Machine-learning estimates, not calculations

surrogate HSE gives Sn migration by the interstitial mechanism in SiC [P63mc] (4H, charge -2) a migration barrier of 2.13 eV.
surrogate HSE predicts that the P-As pair (P_O–As_Hf) in polar orthorhombic HfO2 [Pca21] (remark: shallow levels aren't counted) has a transition level above valence band (+2/0) of 2.43 eV.